Surrogate-model predictions for known or invented materials (not simulated directly):

formula  symmetry  method  imaginary part of the interband dielectric function at 0.5 eV
As$_3$Nd$_3$Se$_2$  C2/m, monoclinic  ML-r2SCAN+rVV10  6.2
RbSn2Sb  R-3m  ML-r2SCAN+rVV10  7.0
CdFeSiW  P-3m1, trigonal  ML-r2SCAN meta-GGA  42.1
Ir$_3$ScZn$_2$  P4/mmm, tetragonal  ML-r2SCAN meta-GGA  44.0
Ag$_3$BiPd$_4$  I4/mmm, tetragonal  ML-r2SCAN meta-GGA  61
SnRuZn3  Imma  ML-r2SCAN meta-GGA  30.7
HoMg$_2$O$_6$Re  Fm-3m, cubic  ML-r2SCAN meta-GGA  1.69
La$_4$N$_2$O  R-3m, rhombohedral  ML-r2SCAN+rVV10  42.9
Cu$_5$Ru$_3$SnZn$_6$  Imm2, orthorhombic  ML-r2SCAN meta-GGA  72
CaIn$_2$Zn$_2$  I4/mmm, tetragonal  ML-r2SCAN meta-GGA  21.3
HoMg$_2$  Imma, orthorhombic  ML-r2SCAN meta-GGA  88
CoIn$_2$RhSi$_4$Sn$_4$  P2$_1$, monoclinic  ML-r2SCAN meta-GGA  51